Estimates for ideal, clean interfaces

ML-r²SCAN+rVV10 gives I-42d CuAlTe2(103) on P-3m1 BaMg2Sb2(10-11) a work of separation per unit area of 0.49 J/m².
ML-r²SCAN+rVV10 predicts that P-6m2 NbN(10-10) on P63/mmc Hf3Al3C5(0001) has a work of separation per unit area of 3.51 J/m².
ML-r²SCAN+rVV10 gives Cr2AlC (0001) on top of Fe3Al (111) a work of separation per unit area of 4.88 J/m².
ML-r²SCAN+rVV10 predicts that Ag5SbS4 (010) on top of Tb2O2Te (103) has a work of separation per unit area of 0.62 J/m².
ML-r²SCAN+rVV10 gives YIr2 (111) on top of Pt (111) a work of separation per unit area of 4.56 J/m².
ML-r²SCAN+rVV10 predicts that Nb (110) on top of cubic ZrO2 (110) (remark: this method failed a lab check: work of separation) has a work of separation per unit area of 2.24 J/m².
ML-r²SCAN+rVV10 gives CsO (011) on top of B6As (01-12) a work of separation per unit area of 0.33 J/m².
ML-r²SCAN+rVV10 predicts that LaSeF (10-10) on top of NdOBr (001) has a work of separation per unit area of 0.5 J/m².
ML-r²SCAN+rVV10 gives PtTe (0001) on top of Li2ZrF6 (10-10) (remark: this method failed a lab check: work of separation) a work of separation per unit area of 0.19 J/m².
ML-r²SCAN+rVV10 gives LuVO4 (100) on top of SrIn2P2 (0001) a work of separation per unit area of 0.9 J/m².
ML-r²SCAN+rVV10 predicts that I4/mcm W2B(101) on P21/c MoO2(10-1) has a work of separation per unit area of 3.09 J/m².
ML-r²SCAN+rVV10 predicts that P-62m TaN(10-10) on Immm LiC(101) (remark: this method failed a lab check: work of separation) has a work of separation per unit area of 2.12 J/m².
ML-r²SCAN+rVV10 predicts that I4/m Ti4O5(100) on I-42d MgSiAs2(110) (remark: this method failed a lab check: work of separation) has a work of separation per unit area of 1.4 J/m².
ML-r²SCAN+rVV10 predicts that Pa-3 SrN2O6(110) on Immm Sr2PdO3(001) has a work of separation per unit area of 0.46 J/m².
ML-r²SCAN+rVV10 gives MoSi2 (001) on top of NiTe2 (0001) a work of separation per unit area of 1.12 J/m².
ML-r²SCAN+rVV10 predicts that Pmmn RuB2(100) on P6322 Ni3N(11-21) has a work of separation per unit area of 4.04 J/m².
ML-r²SCAN+rVV10 predicts that B6As (0001) on top of BaI2 (001) has a work of separation per unit area of 0.69 J/m².
ML-r²SCAN+rVV10 gives Pm-3m Sc3InN(100) on Fm-3m Ca(100) a work of separation per unit area of 1.4 J/m².
ML-r²SCAN+rVV10 predicts that Ba (110) on a ZrN (001) substrate (remark: this method has passed no lab check, and failed one on pairs that react) has an interface separation energy of 0.98 J/m².
ML-r²SCAN+rVV10 predicts that NiTe2 (0001) on top of KErTe2 (10-11) (remark: this method failed a lab check: work of separation) has a work of separation per unit area of 0.28 J/m².
ML-r²SCAN+rVV10 predicts that Ru (0001) on top of BeO (0001)A (remark: this method failed a lab check: work of separation) has a work of separation per unit area of 1.76 J/m².
ML-r²SCAN+rVV10 predicts that BP (111)A on top of CdCl2 (0001) has a work of separation per unit area of 0.82 J/m².
ML-r²SCAN+rVV10 gives Fm-3m YP(100) on P63/mmc MoS2(0001) (remark: this method failed a lab check: work of separation) a work of separation per unit area of 0.45 J/m².
ML-r²SCAN+rVV10 predicts that Pd2Si (10-10) on top of HfRu (100) has a work of separation per unit area of 4.47 J/m².
ML-r²SCAN+rVV10 predicts that Cr (110) on top of YB6 (110) has a work of separation per unit area of 3.64 J/m².
ML-r²SCAN+rVV10 gives Ni (001) on a LaGaO3 (010) substrate (remark: this method failed a lab check: a work of adhesion's change between two substrates) an interface separation energy of 2.42 J/m².
ML-r²SCAN+rVV10 gives SrSnO3 (010) on top of CuGaO2 (01-12) a work of separation per unit area of 2 J/m².
ML-r²SCAN+rVV10 predicts that P-3m1 La2O3(0001) on Pmn21 Cu2MgSiSe4(010) has a work of separation per unit area of 0.74 J/m².
ML-r²SCAN+rVV10 gives CuAl (10-1) on top of YbIn (110) a work of separation per unit area of 2.14 J/m².
ML-r²SCAN+rVV10 gives CuInS2 (110) on top of CuAlSe2 (110) a work of separation per unit area of 1.31 J/m².
ML-r²SCAN+rVV10 gives ScSe (100) on top of ScPt (110) a work of separation per unit area of 1.22 J/m².
ML-r²SCAN+rVV10 gives Sn (110) on top of Na3OCl (110) (remark: this method failed a lab check: work of separation) a work of separation per unit area of 0.63 J/m².